Learned estimates of DFT results for possibly hypothetical materials:

With an ML model of a dielectric-dependent hybrid + SOC, we obtain for the PbTiO3/CaZrO3 interface, strained to AgNbO3 (001) (remark: this method failed a lab check) a hole barrier from the first layer into the second layer of 1.46 eV.
Calculations on a Zr-for-Sc substitution in ZnSc2O4 (Fd-3m, no. 227) with ML-r²SCAN with HSE06 band edges (remark: further charges may be stable) yield a transition level ε(+/0) measured from the VBM of 4.83 eV.